ML estimates for materials that may not exist (not calculations).

## amorphous Zr59Y41 oxide
ML-r²SCAN+rVV10 results
remark: a learned potential made the glass
mass density ρm: 5.38 g/cm^3

## Ti/Zr-doped HfO₂ glass (8 cation % Ti and 6 cation % Zr)
ML-r²SCAN+rVV10 results
remark: a learned potential made the glass
mass density ρm: 8.89 g/cm^3

## amorphous ZnO–In2O3–Al2O3 (78 mol% ZnO, 18.3 mol% In2O3, 3.7 mol% Al2O3)
ML-r²SCAN+rVV10 results
remark: a learned potential made the glass
mass density ρm: 5.90 g/cm^3

## amorphous Mo52Pb34Zr10N4
ML-r2SCAN results
remark: a learned potential made the glass
mass density ρm: 9.92 g/cm^3

## amorphous Ag28Ta25Te47
ML-r²SCAN+rVV10 results
remark: a learned potential made the glass
mass density ρm: 8.69 g/cm^3

## Se-As-Te-Ta glass (25 at.% As, 23 at.% Te and 10 at.% Ta, balance Se)
ML-r²SCAN+rVV10 results
remark: a learned potential made the glass
mass density ρm: 5.18 g/cm^3

## Te-Bi-S-Se glass (32 at.% Bi, 23 at.% S and 13 at.% Se, balance Te)
ML-r²SCAN+rVV10 results
remark: a learned potential made the glass
mass density ρm: 5.90 g/cm^3

## Te-Si-Ge glass (29 at.% Si and 23 at.% Ge, balance Te)
ML-r²SCAN+rVV10 results
remark: a learned potential made the glass
mass density ρm: 4.63 g/cm^3

## Sb-Te-S glass (36 at.% Te and 19 at.% S, balance Sb)
ML-r²SCAN+rVV10 results
remark: a learned potential made the glass
mass density ρm: 5.43 g/cm^3

## Hf-Nb-O glass (cation ratio Hf:Nb = 93:7)
ML-r²SCAN+rVV10 results
remark: a learned potential made the glass
mass density ρm: 9.18 g/cm^3

## Se-Te-Ag-Ge glass (25 at.% Te, 16 at.% Ag and 4 at.% Ge, balance Se)
ML-r²SCAN+rVV10 results
remark: a learned potential made the glass
mass density ρm: 5.65 g/cm^3

## Ge-Te-Ag glass (44 at.% Te and 5 at.% Ag, balance Ge)
ML-r²SCAN+rVV10 results
remark: a learned potential made the glass
mass density ρm: 5.69 g/cm^3

## Ge-Te-S-Sb glass (24 at.% Te, 23 at.% S and 8 at.% Sb, balance Ge)
ML-r²SCAN+rVV10 results
remark: a learned potential made the glass
mass density ρm: 4.83 g/cm^3

## hafnium scandium silicon aluminum oxide glass (Hf₀.₃₂Sc₀.₃Si₀.₂₃Al₀.₁₅O₁.₇₇₅)
ML-r²SCAN+rVV10 results
remark: a learned potential made the glass
mass density ρm: 5.35 g/cm^3

## Te-Ag-P-S glass (26 at.% Ag, 12 at.% P and 7 at.% S, balance Te)
ML-r²SCAN+rVV10 results
remark: a learned potential made the glass
mass density ρm: 6.23 g/cm^3

## Si₂₂.₆B₁₇.₇O₃₅.₈N₂₃.₉ glass
ML-r²SCAN+rVV10 results
remark: a learned potential made the glass
mass density ρm: 2.28 g/cm^3

## Si₃₂.₇B₈.₇O₁₈.₇N₃₉.₈ glass
ML-r²SCAN+rVV10 results
remark: a learned potential made the glass
mass density ρm: 2.71 g/cm^3

## N-Zr-Ga glass (19 at.% Zr and 8 at.% Ga, balance N)
ML-r2SCAN results
remark: a learned potential made the glass
mass density ρm: 4.81 g/cm^3

## Ta-Zr-Hf-Pb-O glass (cation ratio Ta:Zr:Hf:Pb = 80:10:6:4)
ML-r²SCAN+rVV10 results
remark: a learned potential made the glass
mass density ρm: 7.52 g/cm^3

## S-Ge-Te glass (30 at.% Ge and 5 at.% Te, balance S)
ML-r²SCAN+rVV10 results
remark: a learned potential made the glass
mass density ρm: 2.81 g/cm^3

## indium germanium tungsten tin oxide glass (In₀.₃₅Ge₀.₃₂W₀.₁₈Sn₀.₁₅O₂.₀₀₅)
ML-r²SCAN+rVV10 results
remark: a learned potential made the glass
mass density ρm: 5.95 g/cm^3

## Ge-Te-Si glass (29 at.% Te and 28 at.% Si, balance Ge)
ML-r²SCAN+rVV10 results
remark: a learned potential made the glass
mass density ρm: 4.71 g/cm^3

## silicon boron tantalum oxide glass (Si₀.₇₅B₀.₁₇Ta₀.₀₈O₁.₉₅₅)
ML-r²SCAN+rVV10 results
remark: a learned potential made the glass
mass density ρm: 2.59 g/cm^3

## amorphous WO3–SiO2 (67 mol% WO3, 33 mol% SiO2)
ML-r²SCAN+rVV10 results
remark: a learned potential made the glass
mass density ρm: 4.52 g/cm^3